Approximate values from a learned model (not simulated directly)

[ML-r2SCAN+rVV10] Zn₅P₂Se₂ (No. 119): me* = 0.156 mₑ
[ML-r2SCAN+rVV10] C₂₀H₁₄ScO₁₀ (No. 2): me* = 8.5 mₑ
[ML-r2SCAN+rVV10] Zn₂AsCl (No. 122): me* = 0.185 mₑ
[ML-r2SCAN+rVV10] KBiMgS₃ (No. 11): me* = 0.50 mₑ